Zr0.37Ta0.33La0.3O1.05N0.643 glass; ML-r²SCAN with HSE06's shift (remark: a learned potential made the glass; this method failed a lab check); predicted E_g (Tauc) 3.38 eV
CsDyGeI6 (P312), temperature: 300; ML-r²SCAN+rVV10; isotopically pure average lattice thermal conductivity at 300 K (r2SCAN, BTE) 0.33 W m⁻¹ K⁻¹
48SiO2·43CaO·9TiO2 glass; ML-r2SCAN (remark: a learned potential made the glass); predicted E_g including tail states 3.45 eV
(001) monoclinic Ba2LaSbO6 surface (P2_1/c), from the bulk band edges; ML-HSE06; VBM depth below vacuum 5.03 eV
(021) orthorhombic Ho2FeC4 surface (Ibam); ML-r2SCAN; surface energy σ 1.60 J/m2
Fd-3m C (100) with a Fd-3m ZnRh2O4 (110) overlayer; ML-r²SCAN+rVV10 with HSE06 band edges; valence band step from C to ZnRh2O4 0.02 eV
monoclinic Bi4CrWO12 (C2); ML-r²SCAN+U and HSE06; low-frequency dielectric constant 34.5
Nb7Ni2TeAu (P1), (110) surface; ML-r2SCAN; WF 3.99 eV
trigonal CaMg8B12O3 (P3m1); ML-HSE06; predicted energy band gap 0.00 eV
(11-1) monoclinic NbP2NCl12 surface (C2/c); ML-r²SCAN+rVV10; VBM depth below vacuum 7.48 eV
CaFeCo8Si4 (I4/mcm); ML-r2SCAN; predicted energy band gap 0.00 eV
AlP0.1875As0.8125/In0.0625Al0.9375As0.875Sb0.125 heterostructure (substrate: In0.9375Ga0.0625P(110)); ML-HSE06 + spin-orbit coupling (remark: this method failed a lab check); conduction band step from AlAs0.8125P0.1875 to In0.0625Al0.9375As0.875Sb0.125 0.20 eV
1L-BiOI in contact with Zn (0001); ML-r²SCAN+rVV10 with HSE06 band edges (remark: this method failed a lab check); electron Schottky barrier -0.33 eV
tetragonal ordered Sc3Mg0.5Zn0.5 (P4/mmm); ML-r2SCAN; modulus of rigidity 33.1 GPa
Co7BeSi3 (R3m); ML-r2SCAN; ΔE_f -0.31 eV per atom
tetragonal NbFe6Si8 (P4/nmm); ML-r2SCAN; ΔE_f -0.30 eV per atom